| Compound | Space group | Theory | Lowest plasma frequency [eV] |
|---|---|---|---|
| tetragonal Zn$_{2}$Pd$_{3}$Mg | P4/mmm | ML-r2SCAN | 5.99 |
| InMnGaSi2 | I-4m2 | ML-r2SCAN | 2.18 |
| triclinic ScInGa | P$\bar{1}$ | ML-r²SCAN+rVV10 | 3.35 |
| monoclinic Mn$_{3}$SnCo$_{4}$ | Pm | ML-r2SCAN | 2.65 |
| monoclinic AgMn | Cm | ML-r2SCAN | 3.31 |
| tetragonal PdGa$_{2}$Mg | P4/mmm | ML-r2SCAN | 7.27 |
| tetragonal GaBeNbHf | P4mm | ML-r2SCAN | 3.05 |
| trigonal YAgTe | P3m1 | ML-r²SCAN+rVV10 | 1.23 |
| Y5PBi4 | I4/m | ML-r²SCAN+rVV10 | 2.02 |
| NbV2Pd9 | P4/mmm | ML-r2SCAN | 1.94 |
| tetragonal Hf$_{2}$Si$_{4}$Sn$_{4}$BS | I4/mcm | ML-r2SCAN | 2.16 |
| rhombohedral Al$_{7}$Au$_{3}$Zr | R$\bar{3}$c | ML-r2SCAN | 1.90 |
| Ir2Ga | C2/m | ML-r2SCAN | 3.37 |
| tetragonal In$_{5}$Sr$_{8}$Se | I$\bar{4}$ | ML-r²SCAN+rVV10 | 1.13 |
| Ba8Ga3N8 | C2/m | ML-r2SCAN | 0.40 |
| orthorhombic Zn$_{3}$TiLa$_{2}$ | Pmm2 | ML-r2SCAN | 1.90 |
| monoclinic Ga$_{2}$In$_{2}$La$_{3}$ | C2/m | ML-r2SCAN | 2.06 |
| orthorhombic Ga$_{3}$Rh$_{3}$Pt$_{2}$ | Immm | ML-r2SCAN | 3.35 |
| orthorhombic LaCa$_{6}$Sr$_{5}$ | Immm | ML-r2SCAN | 1.39 |
| orthorhombic Ir$_{2}$NbMg | Cmcm | ML-r2SCAN | 2.94 |
| orthorhombic NiSc$_{2}$Hf | Cmcm | ML-r2SCAN | 1.81 |
| rhombohedral Au$_{4}$Pt$_{6}$TmY$_{3}$Ca$_{15}$ | R3m | ML-r2SCAN | 1.82 |
| rhombohedral CoGe$_{13}$Si$_{17}$P | R$\bar{3}$m | ML-r2SCAN | 0.57 |
| monoclinic PdLi$_{3}$As$_{4}$ | P2/m | ML-r2SCAN | 2.47 |